{"formula": "triclinic CaMgP2O7", "sg": "#2", "case": "magnesium vacancy (VMg), Δμ at the growth limit of lowest defect ΔHf", "xc": "ML-r2SCAN with HSE06 band edges", "remark": "further charges may be stable", "formation energy in the +2 charge state with the Fermi level at the valence band maximum [eV]": 3.1}
{"formula": "monoclinic GaAl2As3", "sg": "#9", "case": "arsenic on the aluminum site (AsAl), Δμ at the growth limit of lowest defect ΔHf", "xc": "ML-r2SCAN+rVV10 with HSE06 band edges", "remark": "further charges may be stable", "formation energy in the +2 charge state with the Fermi level at the valence band maximum [eV]": 0.0}
{"formula": "triclinic Sc4Ti9Al8O36", "sg": "#2", "case": "titanium vacancy (VTi), Δμ at the growth limit of lowest defect ΔHf", "xc": "ML-r2SCAN with HSE06 band edges", "remark": "further charges may be stable", "formation energy in the +2 charge state with the Fermi level at the valence band maximum [eV]": 4.3}
{"formula": "rhombohedral LiZn4P3", "sg": "#166", "case": "interstitial phosphorus (P_{i}), Δμ at the growth limit of lowest defect ΔHf", "xc": "ML-r2SCAN with HSE06 band edges", "remark": "further charges may be stable", "formation energy in the +2 charge state with the Fermi level at the valence band maximum [eV]": 2.5}
{"formula": "orthorhombic Mg4BeZn4Te9", "sg": "#17", "case": "zinc vacancy (VZn), Δμ at the growth limit of lowest defect ΔHf", "xc": "ML-r2SCAN+rVV10 with HSE06 band edges", "remark": "further charges may be stable", "formation energy in the +2 charge state with the Fermi level at the valence band maximum [eV]": 1.8}
{"formula": "tetragonal ZrMn2GaTe4", "sg": "#121", "case": "nickel atom occupying a manganese lattice site (NiMn), Δμ at the growth limit of lowest defect ΔHf", "xc": "ML-r2SCAN+rVV10 with HSE06 band edges", "remark": "further charges may be stable", "formation energy in the +2 charge state with the Fermi level at the valence band maximum [eV]": 1.0}
{"formula": "GeSe2", "sg": "Fdd2", "case": "Se vacancy, in the growth that favours it most", "xc": "ML-r2SCAN+rVV10 with HSE06 band edges", "remark": "further charges may be stable", "formation energy in the +2 charge state with the Fermi level at the valence band maximum [eV]": 0.2}
{"formula": "orthorhombic InAlTeS", "sg": "#24", "case": "sulfur vacancy (VS), Δμ at the growth limit of lowest defect ΔHf", "xc": "ML-r2SCAN with HSE06 band edges", "remark": "further charges may be stable", "formation energy in the +2 charge state with the Fermi level at the valence band maximum [eV]": 0.5}
{"formula": "monoclinic Ba2TiSe4", "sg": "#11", "case": "interstitial selenium (Se_{i}), Δμ at the growth limit of lowest defect ΔHf", "xc": "ML-r2SCAN+rVV10 with HSE06 band edges", "remark": "further charges may be stable", "formation energy in the +2 charge state with the Fermi level at the valence band maximum [eV]": 0.1}
{"formula": "orthorhombic MgSn2O5", "sg": "#63", "case": "oxygen vacancy (VO), Δμ at the growth limit of lowest defect ΔHf", "xc": "ML-r2SCAN with HSE06 band edges", "remark": "further charges may be stable", "formation energy in the +2 charge state with the Fermi level at the valence band maximum [eV]": -3.9}
{"formula": "monoclinic TlCrP2S7", "sg": "#5", "case": "nickel atom occupying a chromium lattice site (NiCr), Δμ at the growth limit of lowest defect ΔHf", "xc": "ML-r2SCAN+rVV10 with HSE06 band edges", "remark": "further charges may be stable", "formation energy in the +2 charge state with the Fermi level at the valence band maximum [eV]": 0.5}
{"formula": "triclinic C8H6N2O5W", "sg": "#2", "case": "interstitial oxygen (O_{i}), Δμ at the growth limit of lowest defect ΔHf", "xc": "ML-r2SCAN with HSE06 band edges", "remark": "further charges may be stable", "formation energy in the +2 charge state with the Fermi level at the valence band maximum [eV]": 0.9}